A fitted model's guesses for real and hypothetical materials (not first-principles results)

Task: estimate the ML-r2SCAN with HSE06's shift result for amorphous Al67Hf27Bi6 oxide (remark: a learned potential made the glass; this method failed a lab check).
Answer: estimated band gap energy by the Tauc method 4.9 eV

Q: What does ML-r2SCAN with HSE06's shift give for Bi0.66Lu0.19Na0.15Ox glass (remark: a learned potential made the glass; this method failed a lab check)?
A: The estimated band gap energy by the Tauc method is 3.1 eV.

Task: estimate the ML-r2SCAN with HSE06's shift result for Zr–P–Se glass (18 at.% Zr, 56 at.% P and 26 at.% Se) (remark: a learned potential made the glass; this method failed a lab check).
Answer: estimated band gap energy by the Tauc method 1.5 eV

Q: What does ML-r2SCAN with HSE06's shift give for Sb–Te–S glass (47 at.% Sb, 18 at.% Te and 35 at.% S) (remark: a learned potential made the glass; this method failed a lab check)?
A: The estimated band gap energy by the Tauc method is 0.9 eV.

Task: estimate the ML-r2SCAN with HSE06's shift result for In–Ge–Te–S glass (37 at.% In, 19 at.% Ge, 4 at.% Te and 40 at.% S) (remark: a learned potential made the glass; this method failed a lab check).
Answer: estimated band gap energy by the Tauc method 0.6 eV

Q: What does ML-r2SCAN with HSE06's shift give for amorphous Zr87Hf7Ni6 oxide (remark: a learned potential made the glass; this method failed a lab check)?
A: The estimated band gap energy by the Tauc method is 4.9 eV.

Q: What does ML-r2SCAN with HSE06's shift give for Zr–Se glass (31 at.% Zr and 69 at.% Se) (remark: a learned potential made the glass; this method failed a lab check)?
A: The estimated band gap energy by the Tauc method is 1.9 eV.

Task: estimate the ML-r2SCAN with HSE06's shift result for Si-Ca-Ta-O-N glass (cation ratio Si:Ca:Ta = 40:35:25, N/(N+O) = 0.47) (remark: a learned potential made the glass; this method failed a lab check).
Answer: estimated band gap energy by the Tauc method 3.8 eV

Q: What does ML-r2SCAN with HSE06's shift give for Si-Hf-Al-O-N glass (cation ratio Si:Hf:Al = 41:37:22, N/(N+O) = 0.5) (remark: a learned potential made the glass; this method failed a lab check)?
A: The estimated band gap energy by the Tauc method is 4.0 eV.

Task: estimate the ML-r2SCAN with HSE06's shift result for La0.41Zr0.41Si0.18Ox glass (remark: a learned potential made the glass; this method failed a lab check).
Answer: estimated band gap energy by the Tauc method 5.4 eV

Task: estimate the ML-r2SCAN with HSE06's shift result for amorphous Sr66Ni34 oxynitride with 6% N (remark: a learned potential made the glass; this method failed a lab check).
Answer: estimated band gap energy by the Tauc method 3.5 eV

Task: estimate the ML-r2SCAN with HSE06's shift result for SnGaZrOx glass (Sn:Ga:Zr = 78:18:4) (remark: a learned potential made the glass; this method failed a lab check).
Answer: estimated band gap energy by the Tauc method 2.4 eV

Q: What does ML-r2SCAN with HSE06's shift give for Si0.47B0.34Ti0.19Ox glass (remark: a learned potential made the glass; this method failed a lab check)?
A: The estimated band gap energy by the Tauc method is 4.9 eV.

Task: estimate the ML-r2SCAN with HSE06's shift result for Ta0.72La0.28Ox glass (remark: a learned potential made the glass; this method failed a lab check).
Answer: estimated band gap energy by the Tauc method 4.9 eV

Task: estimate the ML-r2SCAN with HSE06's shift result for amorphous Zr66Ga18Nb16 oxide (remark: a learned potential made the glass; this method failed a lab check).
Answer: estimated band gap energy by the Tauc method 4.5 eV

Q: What does ML-r2SCAN with HSE06's shift give for Sr-Si-O-N glass (cation ratio Sr:Si = 61:39, N/(N+O) = 0.5) (remark: a learned potential made the glass; this method failed a lab check)?
A: The estimated band gap energy by the Tauc method is 3.3 eV.